Surrogate-model predictions:

Ca2Ag3Au4Al (space group P-4m2) / ML-DFT-r2SCAN / −Re(ε)/Im(ε) at a wavelength of 633 nm 1.54
YbAgGe₂ (space group Pnma) / ML-DFT-r2SCAN / Poisson's ratio 0.272
BaPdP₂ (space group Cmcm) / ML-DFT-r2SCAN / interband imaginary permittivity ε″ at 0.75 eV 32.3
Zr₂GaAl₆ (space group C2/m) / ML-DFT-r2SCAN / absorption cross section per unit volume of a small sphere in water from 700 to 1350 nm 3.55 μm²/μm³